ML estimates for materials that may not exist (not first-principles results)

With ML-r2SCAN+U, we obtain for monoclinic SrCaCoO$_4$ (space group P2$_1$/m) a bulk-to-shear modulus ratio of 2.80.
With ML-r²SCAN, we obtain for orthorhombic Y$_7$Au$_3$ (space group Immm) a lowest plasmon energy ħω_pl of 12.2 eV.
Calculations on triclinic C$_{13}$H$_9$TeN$_2$O$_6$ (space group P$\bar{1}$) with ML-r2SCAN+rVV10 yield a DFT+SOC formation energy of -0.26 eV per atom.
Calculations on P-31m InSiTe3(0001) on P63mc ZnO(10-10) with ML-r2SCAN+rVV10 with HSE06 band edges yield a conduction band offset E$_c$(InSiTe$_3$) − E$_c$(ZnO) of -0.62 eV.